Crystal, Space group, Functional, Remark, Result
amorphous Ge14Sb29S57, -, ML-HSE06, a learned potential made the glass, predicted electronic gap not counting tail states 2.34 eV
Pm-3m CsBr(110)/P-4m2 Ga2AsP(112) [zincblende (110)] heterostructure, -, ML-r²SCAN+rVV10 with HSE06 band edges, -, valence band offset (film relative to the substrate) -2.27 eV
(1 3 1)-oriented Mg2VCd2PN6 surface, C2/m, ML-r2SCAN, -, surface formation energy 1.06 J/m²
(11-20)-oriented Ba4CaSn11Pb2O19 surface, R-3, ML-r2SCAN, -, valence band maximum below the vacuum level 4.40 eV